Surrogate-model predictions

alpha-quartz SiO2 (space group P3221), B on Si's site next to interstitial O / estimated HSE06 hybrid DFT (remark: shallow levels aren't counted) / transition level ε(0/-) measured down from the CBM 4.53 eV